At the ML-r2SCAN meta-GGA level, monoclinic Mg-Pd-Zn compound Mg₁₇PdZn₁₁ (Cm, #8) shows a shear modulus of 27.8 GPa.
According to ML-HSE06 + spin-orbit coupling, the InGaAs (18.75% In)/In₀.₀₆₂₅Al₀.₀₆₂₅Ga₀.₈₇₅As interface on a (001) InAs substrate (remark: this method failed a lab check) has a hole barrier from the first layer into the second of -0.01 eV.
According to ML-r2SCAN meta-GGA, amorphous Ga₀.₈₈Al₀.₁₂O₀.₉₁₃N₀.₃₉₁ (remark: a learned potential made the glass) has a predicted gap with tail states of 2.45 eV.
At the ML-HSE06 hybrid DFT level, the (011) surface of C12H26S2 (P-1) (from the bulk band edges) shows an ionization energy of 5.46 eV.
At the ML model of a learned potential level, amorphous Si30Se70 shows a density of 3.08 g/cm³.
At the ML-r2SCAN+rVV10 with HSE06 band edges level, I-42d CuAlS2(101) on P-3m1 SrZn2As2(10-11) shows a valence offset (film less substrate) of -1.57 eV.
According to ML-r2SCAN meta-GGA, CaAl₂ deposited on Ga₂AsSb(001) has an interface energy of -0.16 J/m².
At the ML-r2SCAN+rVV10 with HSE06 band edges level, Nb₂AlC(0001) on YCuS₂(101) (remark: this method failed a lab check) shows an electron barrier of 0.77 eV.
At the ML model of a dielectric-dependent hybrid + spin-orbit coupling level, Sr0.5Pb0.5Zr0.25Sn0.75O3/CaSnO3 on Ba0.5Pb0.5Hf0.25Sn0.75O3(001) (remark: this method failed a lab check) shows an electron barrier from the first layer into the second of -1.12 eV.
According to ML-r2SCAN meta-GGA, monoclinic Sr₅TaMnGe₂Pd₂Pt₆ (C2/m, #12) has a bulk modulus of 86 GPa.
At the ML-r2SCAN meta-GGA level, triclinic RbC₆O₂Cl₄ (P1̄, #2) shows a shear modulus of 5.3 GPa.
At the ML-r2SCAN meta-GGA level, the (100) surface of Sc2Zn2In (P4/mbm) shows a surface energy of 1.42 J/m2.
According to ML-r2SCAN+D3, amorphous Si₁₂As₁₂Sb₁₀Se₃₃S₃₃ (remark: a learned potential made the glass) has a predicted gap without tail states of 2.00 eV.
According to ML-r2SCAN+rVV10, a Bi₂O₂Se(101)/Mo(111) junction (remark: this method failed a lab check) has a work of separation of 2.31 J/m².
According to ML-r2SCAN meta-GGA, a neutral Zn vacancy in Mg4Pt15Zn (P4/mmm) (Zn-rich) has a formation energy of 2.26 eV.
According to ML-r2SCAN meta-GGA, monoclinic Sr-Ca-Mg compound Sr₂Ca₇Mg₂ (C2/m, #12) has a formation energy of 0.02 eV/atom.
According to ML-r2SCAN+rVV10, amorphous (Ta₂O₅)₀.₃₄₂(ZrO₂)₀.₅₂₃(GeO₂)₀.₁₃₄ (remark: a learned potential made the glass) has a Young's modulus of 103 GPa.
At the ML-r2SCAN with HSE06 band edges level, a H-on-Se substitution in trigonal AgScSe₂ (silver scandium selenide) (P3̄m1, #164) (remark: further charges may be stable) shows a transition level above valence band (0/-1) of 0.72 eV.
At the ML-r2SCAN meta-GGA level, Nb deposited on CdSe(0001̄) shows an interface energy of -0.09 J/m².
According to ML-HSE06 hybrid DFT, monoclinic Li₃Ga₅AgSbO₁₂ (C2/m, #12) has a predicted band gap of 3.10 eV.
At the ML-r2SCAN+rVV10 level, the (100) surface of cubic MgS₂ (magnesium sulfide) (I4̄3m, #217) shows a surface energy of 0.47 J/m2.
At the ML-r2SCAN+rVV10 level, Sr2Ca2SbAsO (I4mm) shows a hole mass of 0.38 m_e.
At the ML-r2SCAN+rVV10 level, the (101) surface of tetragonal KBC₄N₄ (I4₁/a, #88) shows an ionization energy of 8.75 eV.
At the ML-r2SCAN with HSE06 band edges level, Au3Cu on AlSb(001) (remark: this method failed a lab check) shows an electron barrier of 1.03 eV.
According to ML-r2SCAN meta-GGA, monoclinic CdZn₁₁W₁₂O₄₈ (cadmium zinc tungsten oxide) (C2, #5) has a bulk modulus of 155 GPa.
At the ML-r2SCAN+rVV10 with HSE06 band edges level, a hexagonal GaN(112̄0)/NaErS₂(101̄4) stack (remark: 4f levels left out) shows a valence offset (film less substrate) of 0.16 eV.
According to ML-r2SCAN+U, trigonal MnCrHfO₇ (manganese chromium hafnium oxide) (P3̄1c, #163) has a mean electron effective mass of 4.0 m_e.
At the ML-r2SCAN meta-GGA level, hexagonal La-Pt-Zn compound La₂Pt₃Zn₆ (P6̄2m, #189) shows a bulk modulus of 96 GPa.
According to ML-r2SCAN meta-GGA, an isolated Ge solute atom in ω-Ti has a heat of solution from its element of -1.34 eV.
At the ML-r2SCAN meta-GGA level, tetragonal BaRuZn₂Ge (barium ruthenium zinc germanide) (P4/mmm, #123) shows a formation energy of -0.37 eV/atom.
According to ML-r2SCAN+rVV10 with HSE06 band edges, antimonene monolayer on a Mo(110) electrode (remark: this method failed a lab check) has an electron barrier of 0.83 eV.
At the ML-HSE06 + spin-orbit coupling level, the In₀.₃₁₂₅Ga₀.₆₈₇₅As₀.₃₁₂₅Sb₀.₆₈₇₅/InGaAs (93.75% In) interface on a (001) InAs substrate (remark: this method failed a lab check) shows a hole barrier from the first layer into the second of 0.48 eV.